A fitted model's guesses for real and hypothetical materials (not first-principles results):

1. Ba2Ni7F18 (P-1), at 300 K: ML-r2SCAN lattice thermal conductivity without isotope scattering 2.90 W/m-K
2. hexagonal WSe2(0001)/cubic CsBr(110) interface: ML-r2SCAN+rVV10 (remark: this method failed a lab check) W_sep 0.25 J/m²